In22.6Si6.7Ge4.5Hf3.3O62.9 glass
functional: ML-r2SCAN+rVV10
remark: a learned potential made the glass
Young's modulus: 98 GPa

Si34.8Hf3O35.5N26.7 glass
functional: ML-r2SCAN+rVV10
remark: a learned potential made the glass
Young's modulus: 144 GPa

amorphous Fe87Si7Mo6
functional: ML-r2SCAN meta-GGA
remark: a learned potential made the glass; the modulus is about 15% above a fully relaxed glass's
Young's modulus: 151 GPa

amorphous Si52N16B18C14 at 2.329 g/cm³
functional: ML-r2SCAN+rVV10
remark: a learned potential made the glass
Young's modulus: 149 GPa

silicon-selenium-sulfur glass (9 at.% Si, 36 at.% Se and 55 at.% S)
functional: ML-r2SCAN+rVV10
remark: a learned potential made the glass
Young's modulus: 10.6 GPa

amorphous Na71P29 oxynitride with 5% N
functional: ML-r2SCAN+rVV10
remark: a learned potential made the glass
Young's modulus: 42.6 GPa

aluminum-nitrogen-oxygen-hydrogen glass (49 at.% Al, 37 at.% N, 9 at.% O and 5 at.% H, 2.644 g/cc)
functional: ML-r2SCAN+rVV10
remark: a learned potential made the glass
Young's modulus: 255 GPa

Si16.2Ca14.3B9.1O60.4 glass
functional: ML-r2SCAN+rVV10
remark: a learned potential made the glass
Young's modulus: 63 GPa

Ti30.4K5.8O63.8 glass
functional: ML-r2SCAN+rVV10
remark: a learned potential made the glass
Young's modulus: 95 GPa

germanium-silicon-tellurium glass (14 at.% Ge, 58 at.% Si and 28 at.% Te)
functional: ML-r2SCAN+rVV10
remark: a learned potential made the glass
Young's modulus: 56 GPa

La16.2B11.4Nb6.6Ti2.6O63.2 glass
functional: ML-r2SCAN+rVV10
remark: a learned potential made the glass
Young's modulus: 74 GPa

amorphous Ba32Ge29Sb20Te19
functional: ML-r2SCAN+rVV10
remark: a learned potential made the glass
Young's modulus: 30.1 GPa

amorphous La32Ba26Ti25Ta17 oxide
functional: ML-r2SCAN+rVV10
remark: a learned potential made the glass
Young's modulus: 68 GPa

chromium-boron-phosphorus glass (13 at.% Cr, 24 at.% B and 63 at.% P)
functional: ML-r2SCAN meta-GGA
remark: a learned potential made the glass; the modulus is about 15% above a fully relaxed glass's
Young's modulus: 99 GPa

germanium-arsenic-tellurium-selenium glass (34 at.% Ge, 14 at.% As, 37 at.% Te and 15 at.% Se)
functional: ML-r2SCAN+rVV10
remark: a learned potential made the glass
Young's modulus: 24.2 GPa

Si31.2Al7.9B2.5O19.3N39.1 glass
functional: ML-r2SCAN+rVV10
remark: a learned potential made the glass
Young's modulus: 196 GPa

Hf29.1P3.6O67.3 glass
functional: ML-r2SCAN+rVV10
remark: a learned potential made the glass
Young's modulus: 134 GPa

Si30.2Sr4.8B1.8O53.7N9.5 glass
functional: ML-r2SCAN+rVV10
remark: a learned potential made the glass
Young's modulus: 76 GPa

titanium-tungsten-selenium glass (39 at.% Ti, 18 at.% W and 43 at.% Se)
functional: ML-r2SCAN+rVV10
remark: a learned potential made the glass
Young's modulus: 84 GPa

zinc-selenium-sulfur glass (26 at.% Zn, 62 at.% Se and 12 at.% S)
functional: ML-r2SCAN+rVV10
remark: a learned potential made the glass
Young's modulus: 22.5 GPa

amorphous Hf–Ti–La–O (28.43 at.% Hf, 4.35 at.% Ti, 0.67 at.% La and 66.56 at.% O)
functional: ML-r2SCAN+rVV10
remark: a learned potential made the glass
Young's modulus: 145 GPa

Bi32.8Y7.2O60 glass
functional: ML-r2SCAN+rVV10
remark: a learned potential made the glass
Young's modulus: 45.7 GPa

In27.3Mg10.1B4.6O58 glass
functional: ML-r2SCAN+rVV10
remark: a learned potential made the glass
Young's modulus: 108 GPa

amorphous Al50Hf26Sr24 oxide
functional: ML-r2SCAN+rVV10
remark: a learned potential made the glass
Young's modulus: 105 GPa